Within ML-r2SCAN+rVV10, rhombohedral TaGe35Te21S in R3m, no. 160 is found to have an interband ε2 (2 eV) of 29.8.
rhombohedral silver bismuth fluoride (Ag7BiF12) in R-3, no. 148 was studied in ML-r2SCAN, where its universal anisotropy index equals 1.13.
Within ML-r2SCAN+rVV10 with HSE06 band edges, orthorhombic RuB2(100)/hexagonal WS2(0001) (remark: this method failed a lab check) is found to have a hole barrier of 0.75 eV.
Within ML-r2SCAN, Sc2Pd in Pnma is found to have a reflectance (650 nm) of 52.2 %.